K2Nb2GeSb2O11 (Cm) (at 300 K) was studied in ML-r2SCAN, where its isotopically pure lattice thermal conductivity equals 1.5 W/(m K). BiBO₃ (R-3c) (temperature: 300) was studied in ML-r2SCAN, where its mean lattice thermal conductivity with one isotope of each element at 300 K by the Boltzmann equation in r2SCAN equals 2.9 W/(m K). Within ML-r2SCAN, Sm₂SiO₄Se (Pbcm) (temperature: 300 K) is found to have an isotopically pure lattice thermal conductivity of 2.8 W/(m K). Cr₄OF₁₄ (C2/m) (temperature: 300 K) was studied in ML-r2SCAN+U, where its isotopically pure lattice thermal conductivity equals 4 W/(m K). ordered Ca₀.₅Ba₀.₅CeAs₂ (Pmmm) (temperature: 300) was studied in ML-r2SCAN+rVV10, where its mean lattice thermal conductivity with one isotope of each element at 300 K by the Boltzmann equation in r2SCAN equals 5 W/(m K). Within ML-r2SCAN+rVV10, HgAlPSe (Pca2₁) (temperature: 300) is found to have a mean lattice thermal conductivity with one isotope of each element at 300 K by the Boltzmann equation in r2SCAN of 1.2 W/(m K). Sr₃GeO (Pnma) was studied in ML-r2SCAN, where its mean lattice thermal conductivity with one isotope of each element at 300 K by the Boltzmann equation in r2SCAN equals 1.9 W/(m K). Ca2VN3 (Cmce) (temperature: 300) was studied in ML-r2SCAN, where its mean lattice thermal conductivity with one isotope of each element at 300 K by the Boltzmann equation in r2SCAN equals 4 W/(m K). Within ML-r2SCAN+rVV10, MgGeS2 (P21/c) (temperature: 300) is found to have a mean lattice thermal conductivity with one isotope of each element at 300 K by the Boltzmann equation in r2SCAN of 5 W/(m K). ordered Cd₀.₇₅Mg₀.₂₅S (I-42m) (temperature: 300) was studied in ML-r2SCAN+rVV10, where its mean lattice thermal conductivity with one isotope of each element at 300 K by the Boltzmann equation in r2SCAN equals 7 W/(m K). Within ML-r2SCAN, the zirconium nitride Zr₃N₄ (I-4) is found to have a mean lattice thermal conductivity with one isotope of each element at 300 K by the Boltzmann equation in r2SCAN of 6 W/(m K). Within ML-r2SCAN, Sr₂CaV₃PO₁₃ (P2₁/c) (temperature: 300) is found to have a mean lattice thermal conductivity with one isotope of each element at 300 K by the Boltzmann equation in r2SCAN of 1.1 W/(m K). Within ML-r2SCAN, the zinc gold oxide ZnAu₂O₄ (C2/c) (temperature: 300) is found to have a mean lattice thermal conductivity with one isotope of each element at 300 K by the Boltzmann equation in r2SCAN of 4 W/(m K). Cs₆SI₄ (R-3c) was studied in ML-r2SCAN+rVV10, where its mean lattice thermal conductivity with one isotope of each element at 300 K by the Boltzmann equation in r2SCAN equals 0.3 W/(m K). Within ML-r2SCAN, Ta₂Te₃S₈ (Pbam) is found to have a mean lattice thermal conductivity with one isotope of each element at 300 K by the Boltzmann equation in r2SCAN of 4 W/(m K). the calcium platinum oxide Ca₂PtO₄ (Imma) was studied in ML-r2SCAN, where its mean lattice thermal conductivity with one isotope of each element at 300 K by the Boltzmann equation in r2SCAN equals 16 W/(m K). Within ML-r2SCAN, SrLa₃LuSi₃O₁₃ (P2₁) (temperature: 300 K) is found to have an isotopically pure lattice thermal conductivity of 1.6 W/(m K). Within ML-r2SCAN+rVV10, the gallium tin telluride Ga₄SnTe₇ (Pc) (temperature: 300) is found to have a mean lattice thermal conductivity with one isotope of each element at 300 K by the Boltzmann equation in r2SCAN of 0.8 W/(m K). Within ML-r2SCAN+rVV10, the barium copper selenide BaCu₂Se₂ (I4/mmm) (temperature: 300) is found to have a mean lattice thermal conductivity with one isotope of each element at 300 K by the Boltzmann equation in r2SCAN of 0.9 W/(m K). Within ML-r2SCAN+rVV10, the barium magnesium antimonide Ba₂MgSb₂ (Ibam) (temperature: 300 K) is found to have an isotopically pure lattice thermal conductivity of 1.6 W/(m K). Within ML-r2SCAN+U, the lithium iron fluoride Li₂FeF₅ (C2/c) (temperature: 300 K) is found to have an isotopically pure lattice thermal conductivity of 2.1 W/(m K). Within ML-r2SCAN, the potassium cesium iron oxide KCs₂FeO₃ (Pnma) (temperature: 300 K) is found to have an isotopically pure lattice thermal conductivity of 0.8 W/(m K). Within ML-r2SCAN+U, the magnesium iron gallium oxide MgFeGaO₄ (Imma) (temperature: 300 K) is found to have an isotopically pure lattice thermal conductivity of 24 W/(m K). Tb₂Zn₆Ge₄B₂O₁₇ (P1) (temperature: 300 K) was studied in ML-r2SCAN, where its isotopically pure lattice thermal conductivity equals 1.8 W/(m K). CdSiGeTeO6 (C2/c) (at 300 K) was studied in ML-r2SCAN, where its isotopically pure lattice thermal conductivity equals 2.1 W/(m K). the rubidium indium arsenide Rb₉In₄As₇ (Cmce) was studied in ML-r2SCAN+rVV10, where its mean lattice thermal conductivity with one isotope of each element at 300 K by the Boltzmann equation in r2SCAN equals 0.4 W/(m K). Within ML-r2SCAN+rVV10, Hg₄GeI₄ (C2/m) is found to have a mean lattice thermal conductivity with one isotope of each element at 300 K by the Boltzmann equation in r2SCAN of 0.29 W/(m K). Within ML-r2SCAN+rVV10, InAgSe4 (C2) (at 300 K) is found to have an isotopically pure lattice thermal conductivity of 0.8 W/(m K). Within ML-r2SCAN, ScAlSiO₅ (C2/c) (temperature: 300 K) is found to have an isotopically pure lattice thermal conductivity of 11 W/(m K). Within ML-r2SCAN+U, SnLuTi(PO₄)₃ (R3c) (temperature: 300 K) is found to have an isotopically pure lattice thermal conductivity of 1.3 W/(m K). the lanthanum bismuth oxide La₃BiO₇ (Cmcm) was studied in ML-r2SCAN, where its mean lattice thermal conductivity with one isotope of each element at 300 K by the Boltzmann equation in r2SCAN equals 2.9 W/(m K). Ca7I12F2 (P-6) (at 300 K) was studied in ML-r2SCAN, where its isotopically pure lattice thermal conductivity equals 0.4 W/(m K).